Machine-learning estimates.

[ML-DFT (r2SCAN)] ScIrGa4 in Cmcm: estimated band-gap energy = 0.00 eV